Estimates, from a fitted model

# ML-estimated polycrystalline bulk modulus [GPa]
Lu0.03Sm2.97AlC = 72
Sm0.8Dy0.2 = 38.0
SbGa2S5 = 25.4
PrCoAsP = 99
TlMnO3 = 156
C2/m Y2Ge3 = 83
Pr2Pt2O7 = 194
K2Ce(AsO4)2 = 46.3
Nb3Sn0.828Ge0.092 = 163
Li3Al0.95Ga0.05H6 = 31.9
KCdMoAs3 = 28.2
Na5TmF8 = 45.8
Co0.98Mg0.02Cr2O4 = 209
NbSrTe2 = 53
CaMnSi2Se6 = 39.1
Fe0.03Zn0.97O2H2 = 40.4
Ba3Ta2Cd0.97Ni0.03O9 = 141
ZrSn = 105
HfTaPSe = 135
In4SnTe7 = 23.2
Pr2Ir2S7 = 104
V4AlB3 = 212
Rb3Sb5S14 = 18.5
CrSF = 42.5